Estimated by a model fitted to DFT

Substitutional Fe on the B sublattice paired with a Li_i interstitial in bulk hexagonal BN was studied in ML-HSE06, where its fixed-charge binding energy for Fe_B(-1) + Li_i(+1) → Fe_B–Li_i(0) equals 2.24 eV.
Hf_Si bound to a nearest-neighbour Si vacancy in the +1 charge state in SiC (3C) was studied in surrogate HSE06, where its long-range migration barrier equals 5.29 eV.
Within ML-r2SCAN, Re migration by the interstitial mechanism in HfZrO4 (space group Pc) (ordered ferroelectric, charge +2) is found to have an activation energy for migration of 2.5 eV.
The B_In-P_O complex in bixbyite In2O3 (space group Ia-3) was studied in ML-estimated HSE06, where its binding energy (attraction positive) for B_In(0) + P_O(-1) → B_In–P_O(-1) equals 1.21 eV.
Within estimated HSE06, Hf on Ga's site next to interstitial Ga in zinc-blende GaAs (remark: shallow levels aren't counted) is found to have a distance of the +4/+2 level below the conduction band of 1.3 eV.
The Lu-on-Sc substitution immediately neighbouring F occupying one O site in cubic Sc2O3 (space group Ia-3) was studied in ML-HSE06, where its binding energy evaluated at mid-gap equals 0.04 eV.
Within ML-HSE06, P on Si's site next to Sn on Si's site in β-Si3N4 is found to have a complex binding energy with E_F at mid-gap of 0.14 eV.
A Si atom occupying a La site beside Be replacing a La atom in hexagonal La2O3 was studied in ML-estimated HSE06, where its energy released by the reaction Be_La(-1) + Si_La(+1) → Be_La–Si_La(0) equals 0.54 eV.
The As_Zn substitutional defect with the Fe_i defect as its nearest neighbour in zinc-blende ZnS was studied in surrogate HSE06, where its binding energy associated with As_Zn(+1) + Fe_i(+2) → As_Zn–Fe_i(+3) equals -0.79 eV.
The Sb_Zn-Na_i pair in zinc-blende ZnSe (space group F-43m) was studied in ML-HSE06 (remark: shallow levels aren't counted), where its +1/0 level relative to the VBM equals 1.6 eV.
The Cd_In-Y_In pair in In0.5Ga0.5As, with In and Ga in alternate (001) planes (the real alloy is mostly random) was studied in ML-predicted HSE06, where its equilibrium binding energy at mid-gap equals -0.01 eV.
Within surrogate r2SCAN, B(Ga) diffusing via V(Ga), q = -3 in zinc-blende GaP is found to have a migration barrier of 2.37 eV.